compound & space group & theory & K$_{0}$ [GPa] \\
\hline
orthorhombic ordered Ba$_{0.5}$Ca$_{0.5}$Mg$_{3}$ & Amm2 & ML-DFT-r2SCAN & 26 \\